Rough figures, taken from calculations and perturbed at random

Formula; Symmetry; System; Method; Remark; Result
ferroelectric orthorhombic hafnium oxide; -; N–H complex (N_O–H_i); approximate HSE06; -; transition level above valence band (+4/+2) 1.02 eV
C-type yttrium oxide; -; Al–Hf complex (Al_Y–Hf_Y); approximate HSE06; -; transition level above valence band (0/-1) 5.17 eV
alpha-alumina; -; Ge–Si complex (Ge_Al–Si_Al); approximate HSE06; -; transition level above valence band (0/-2) 6.93 eV
HZO (HfZrO4); Pc; Si–O complex (Si_Hf–O_i), ordered alloy structure; approximate HSE06; -; transition level above valence band (0/-2) 2.51 eV
monoclinic ZrO2; P21/c; Sc on Zr's site next to interstitial H; approximate HSE06; -; transition level above valence band (+1/0) 0.59 eV
4H-silicon carbide; -; defect pair of vanadium incorporated on the Si sublattice and a native C interstitial; approximate HSE06; -; transition level above valence band (+1/0) 1.76 eV
IGZO (InGaZnO4); P2/m; Li–N complex (Li_Zn–N_O), ordered alloy structure; approximate HSE06; "the host may rearrange around Li_Zn–N_O(+6); Li_Zn–N_O(+6) may not be converged; Li_Zn–N_O(+4) has rearranged away from the named sites; Li_Zn–N_O(+4) may not be converged"; transition level above valence band (+6/+4) 0.34 eV